Machine-learning estimates, not calculations

Within ML-predicted r²SCAN+rVV10, F-43m cadmium telluride (110) on top of F-43m boron phosphide (100) is found to have a separation work of 1.24 J/m².